Properties predicted by machine learning for materials that may not exist (not simulated directly).

| Formula | Space group | Method | Result |
|---|---|---|---|
| tetragonal Ca6PtSe8 | P-42m | ML-r2SCAN+rVV10 | C12 32 GPa |
| Mn2P | Pnma | ML-r2SCAN | average phonon frequency 242 cm^-1 |